Ag3SbCl2F6 in #12 was studied in ML-DFT (r2SCAN), where its hole eff. mass equals 2.42 m_0.
Within ML-r2SCAN+rVV10, O10H9N in P21/c is found to have a hole eff. mass of 29.0 m_0.
Within ML-DFT (r2SCAN), Be2Al3GaTe2P4 in #160 is found to have a hole eff. mass of 0.49 m_0.
Within ML-DFT (r2SCAN), Si3B3O9N in #188 is found to have a hole eff. mass of 5.9 m_0.
Within ML-r2SCAN+U, Li2CaMgBr6 in #146 is found to have a hole eff. mass of 2.96 m_0.
Within ML-r2SCAN+rVV10, O3H7N4Cl in C2/c is found to have a hole eff. mass of 6.4 m_0.
Na3Pb2USe6 in #12 was studied in ML-r2SCAN+rVV10, where its hole eff. mass equals 1.07 m_0.
Ba3Bi2MgO9 in P63/mmc was studied in ML-r2SCAN+rVV10, where its hole eff. mass equals 2.43 m_0.
Mn3CaAs2Br2 in #8 was studied in ML-DFT (r2SCAN), where its hole eff. mass equals 1.45 m_0.
Within ML-r2SCAN+rVV10, K2AcPuTe4 in I41/amd is found to have a hole eff. mass of 1.27 m_0.
Al6B2MoN10 in #8 was studied in an ML model of a calculation of effective masses (r2SCAN on HSE06's structure, without spin-orbit coupling), where its average hole effective mass equals 1.84 m_0.
CuAgF6 in #2 was studied in ML-DFT (r2SCAN), where its hole eff. mass equals 2.68 m_0.
Within ML-DFT (r2SCAN), Ca2TaN3 in #71 is found to have a hole eff. mass of 0.49 m_0.
CrIrCl6 in #5 was studied in ML-r2SCAN+U+rVV10, where its hole eff. mass equals 3.22 m_0.
Within ML-r2SCAN+rVV10, Hg(NH3)6(SeCN)Cl2 in C2/m is found to have a hole eff. mass of 6.1 m_0.
Gd3Ga5O12 in Ia-3d was studied in ML-DFT (r2SCAN), where its hole eff. mass equals 6.5 m_0.
InGaS2 in P63mc was studied in ML-r2SCAN+rVV10, where its hole eff. mass equals 0.50 m_0.
Within ML-r2SCAN+rVV10, Zn3Sb2P4 in #33 is found to have a hole eff. mass of 0.45 m_0.
Within ML-r2SCAN+rVV10, MgSiO2(TeO3) in R-3 is found to have a hole eff. mass of 3.07 m_0.
Within ML-r2SCAN+U, SrMn(CoO3)2 in #148 is found to have a hole eff. mass of 4.2 m_0.
C18Na14N4O6Zn in #2 was studied in ML-r2SCAN+rVV10, where its hole eff. mass equals 9.0 m_0.
Within ML-r2SCAN+U, NaCuO2 in #166 is found to have a hole eff. mass of 2.81 m_0.
Within ML-r2SCAN+rVV10, MgWMoN4H2 in P3m1 is found to have a hole eff. mass of 0.71 m_0.
Within ML-DFT (r2SCAN), Ba2Cu(OH)6 in #14 is found to have a hole eff. mass of 20.2 m_0.
CaGa2MoO6 in #15 was studied in ML-r2SCAN+U, where its hole eff. mass equals 8.6 m_0.
GaVCl6 in #15 was studied in ML-r2SCAN+U+rVV10, where its hole eff. mass equals 12.8 m_0.
Within ML-r2SCAN+U, CaMnTi2O7 in #5 is found to have a hole eff. mass of 3.9 m_0.
Ga2Al3SI9 in #2 was studied in ML-DFT (r2SCAN), where its hole eff. mass equals 3.7 m_0.
BaCaTiO4 in I4mm was studied in ML-DFT (r2SCAN), where its hole eff. mass equals 1.98 m_0.
Within ML-r2SCAN+rVV10, C11H11ClS2O in #4 is found to have a hole eff. mass of 8.7 m_0.
PdAuF6 in #2 was studied in ML-DFT (r2SCAN), where its hole eff. mass equals 4.0 m_0.
Li3SbMo2S6 in P-1 was studied in ML-DFT (r2SCAN), where its hole eff. mass equals 1.03 m_0.